| Crystal | Space group | Functional | Result |
|---|---|---|---|
| KGe2AuSe5S | P21212 | ML-r²SCAN+rVV10 | cohesive energy (E$_{coh}$) 3.42 eV per atom |
| Y$_{3}$In$_{4}$Ir$_{3}$Pd$_{6}$ | C2/m, No. 12 | ML-DFT-r2SCAN | CIELAB lightness L* 78.5 |